Estimates, from a fitted model

# ML-estimated band-gap energy [electron-volts]; ML-estimated volume per atom [Å³]; ML-estimated energy of formation [eV/atom]; ML-estimated room-temperature thermal conductivity [W/(m K)]; ML-estimated bulk modulus [GPa]
KAg2VS4 = 1.6, 23.6, -0.71, 0.61, 29.8
Dy3GaSe6 = 2.0, 25.3, -1.76, 1.04, 64
CsYZnO3 = 4.5, 16.87, -2.64, 2.00, 80
CuFe0.82Mn0.18O2 = 1.3, 11.31, -1.36, 4.84, 149
FeTeH6W3S12 = 1.5, 20.1, -0.39, 1.73, 19.0
Tb9Mo2Ga3S18Se4 = 1.6, 21.2, -1.72, 1.05, 70
CsSbS5.94Se0.06 = 2.2, 28.2, -0.49, 0.73, 14.6
Al4CdAs4Se = 2.2, 23.5, -0.62, 7.6, 70
Ba3FeSe4I = 1.4, 31.9, -1.74, 0.70, 33.0
Ga1.8Sn0.2O3 = 4.8, 10.82, -2.19, 5.9, 179
Mg2AgAlTe4 = 2.4, 31.1, -0.73, 1.22, 41.9
CsDy2Ag3O5 = 2.9, 17.55, -2.07, 1.69, 88
SrHCl0.8F0.2 = 4.8, 18.84, -1.93, 1.79, 42.6
Ca3Fe2TeO9 = 2.3, 11.55, -2.39, 3.39, 162
ZnSc2S2.61Se1.39 = 1.8, 21.7, -1.76, 2.97, 78
LiFe0.44Mn1.56O4 = 1.2, 9.90, -2.03, 3.55, 130
Li3Zn(LuO2)5 = 5.1, 12.26, -3.23, 2.58, 122
CdAgBi5Te7S2 = 0.34, 31.0, -0.24, 0.51, 37.7
Ni0.1Mg1.9Si = 0.73, 20.1, -0.22, 3.89, 58
Tl0.95H0.05CdCO3F [P-6m2, #187] = 4.4, 14.57, -1.56, 1.13, 57
Tl2Zn3Se4 = 2.0, 25.0, -0.65, 0.82, 33.4
Li0.6Tl0.15Ag0.2AlS2 = 3.3, 21.3, -1.30, 1.31, 42.8
K3GdB2S6 = 3.2, 24.6, -1.37, 1.11, 26.2
Ba2SmTa0.95Nb0.05O6 = 4.2, 15.55, -3.44, 2.22, 146
CsZn2BBr2O3 [R32, #155] = 5.9, 24.0, -1.98, 1.72, 25.9
Ag3SbO3 = 2.3, 15.64, -0.70, 0.67, 43.4
GaSb0.9As0.1 = 0.65, 27.9, -0.23, 12.1, 58
Ba3Dy2As4Se16 = 1.6, 28.3, -1.05, 0.63, 28.2
K3Ta2.1Nb0.9B2O12 = 3.9, 13.15, -2.82, 2.16, 136
Sm0.1Tb0.9AgZnAs2 = 0.57, 21.0, -0.74, 1.47, 69
MnS0.93Se0.07 = 2.9, 19.49, -1.01, 3.04, 64
CoSi2.8Sn0.2P3 = 1.3, 15.73, -0.38, 8.5, 116